At the ML-r²SCAN level, Nb3Ir on a GaN(0001) substrate shows a specific interface energy γi of 1.10 J m-2.
At the ML-r²SCAN level, VP on ZnSe(001) shows a specific interface energy γi of 1.34 J m-2.
According to ML-r²SCAN, RuAl on an AlN(0001) substrate has a specific interface energy γi of 2.54 J m-2.
At the ML-r²SCAN level, AuIn2 on a β-Ga2O3(-201) substrate shows a specific interface energy γi of 1.07 J m-2.
At the ML-r²SCAN level, Na on BAs(001) shows a specific interface energy γi of -0.60 J m-2.
At the ML-r²SCAN level, Zr2Cu on an AlSb(110) substrate shows a specific interface energy γi of -0.05 J m-2.
At the ML-r²SCAN level, Ta2Co on a 6H-SiC(000-1) substrate shows a specific interface energy γi of 1.72 J m-2.
According to ML-r²SCAN, Hf5Si3 on a H-terminated diamond(110) substrate has a specific interface energy γi of 1.06 J m-2.
According to ML-r²SCAN, Ta2Ni on an AlGaAs2(110) substrate has a specific interface energy γi of 0.96 J m-2.
According to ML-r²SCAN, ZrNi on a Si(001) substrate, with Al segregation has a specific interface energy γi of -0.15 J m-2.
According to ML-r²SCAN, Pd on a GaP(110) substrate has a specific interface energy γi of -1.73 J m-2.
At the ML-r²SCAN level, TiRh3 on Ge(001) shows a specific interface energy γi of 0.19 J m-2.